Surrogate-model predictions

## NdB6 (111) [Pm-3m]/Xe (100) [Fm-3m] stack
ML-predicted r2SCAN+rVV10 results
remark: this method failed a lab check: work of separation
work of separation: 0.2 J/m²

## Zr (0001) on CuAl2-structured Ni2B (101)
ML-predicted r2SCAN+rVV10 results
remark: this method has passed no lab check, and failed one on pairs that react
work of separation: 4.7 J/m²

## Ir3Ge7 (100) [Im-3m]/Ti3AlC (110) [Pm-3m] stack
ML-predicted r2SCAN+rVV10 results
work of separation: 4.3 J/m²

## YNi2 (110) [Fd-3m]/Ca2SiO4 (010) [Pnma] stack
ML-predicted r2SCAN+rVV10 results
remark: this method failed a lab check: work of separation
work of separation: 1.5 J/m²